Estimates, from a fitted model

Each compound, then its ML-estimated band gap energy [eV]
C0.5B0.5: 2.3
indium gallium arsenide (In0.86Ga0.14As): 0.50
hexagonal lithium mercury sulfide (Li6HgS4) [P6_3mc]: 3.2
CaPbSO: 2.4
Ba2ScPO6: 5.1
cobalt tin selenide (Co2Sn3Se3): 0.35
Cs2In3CuSe6 [C2/c]: 1.7
rubidium gadolinium manganese telluride (RbGdMnTe3): 1.6